Estimates, from a fitted model

# ML-estimated band gap [electronvolts]; ML-estimated volume per atom [Å³ per atom]; ML-estimated rigidity [GPa]; ML-estimated incompressibility [GPa]; ML-estimated high-frequency dielectric constant
Bi$_{0.1}$Sb$_{1.9}$O$_{3}$ = 3.10, 16.62, 24.4, 34.6, 5.1
Eu$_{0.7}$Ba$_{0.3}$Cd$_{2}$Sb$_{2}$ = 0.42, 30.1, 20.1, 40.2, 16.5
NbO5P0.6As0.4 = 3.78, 13.07, 55, 68, 3.81
Ag$_{2}$Cd$_{0.8}$Hg$_{0.2}$GeS$_{4}$ = 2.13, 22.8, 17.2, 57, 6.0
Cd$_{2.94}$Zn$_{0.06}$P$_{2}$ = 0.68, 23.3, 23.7, 65, 13.3
Hg$_{2.99}$Tl$_{0.01}$C$_{2}$N$_{4}$Cl$_{2}$ = 3.37, 18.62, 9.9, 27.5, 4.08
KFe(TeO$_{3}$)$_{2}$ = 2.57, 15.55, 23.1, 43.7, 4.09
Pb$_{0.69}$Mg$_{2.31}$O$_{4}$ = 3.09, 11.04, 74, 137, 3.69
AgGa$_{0.29}$In$_{0.71}$Te$_{2}$ [I$\bar{4}$2d] = 1.06, 31.8, 15.2, 36.9, 8.8
NaEuSiS4 = 1.88, 23.1, 15.7, 35.8, 5.4
Be2SiC2 = 2.02, 8.68, 146, 182, 7.6
CsZnRhCl6 [Fd-3m] = 2.24, 26.3, 10.5, 22.3, 3.44
Mn$_{0.3}$Hg$_{0.7}$SiN$_{2}$ = 2.40, 12.30, 74, 166, 5.4
Na$_{2}$MnGaB$_{3}$O$_{8}$ = 3.89, 11.08, 36.1, 79, 2.65
Na$_{0.1}$K$_{0.9}$AsSe$_{2}$ = 1.89, 29.5, 9.0, 16.2, 5.9
AlSiTe0.9S2.1 = 2.79, 25.0, 15.8, 27.2, 6.0